Task: estimate the ML-r²SCAN with HSE06 band edges result for Ag vacancy in AgKCdSiSe4 in I-4 (remark: further charges may be stable).
Answer: E(-/0) - E$_{VBM}$ 0.13 eV

Task: estimate the ML-r2SCAN meta-GGA result for amorphous Zr87Ca7Ba6 oxide (remark: a learned potential made the glass).
Answer: static dielectric constant ε$_0$ 22.2

Task: estimate the ML-r2SCAN meta-GGA result for hexagonal Mo9 Si1 in P6$_3$/mmc.
Answer: G 108 GPa

Task: estimate the ML-r2SCAN meta-GGA result for the $\mathrm{V_{Ga}}$ (q = 0) defect in rhombohedral Au2 Ga2 O4 Si1 in R-3 (μ_Ga at the Ga-rich limit).
Answer: formation enthalpy 4.57 eV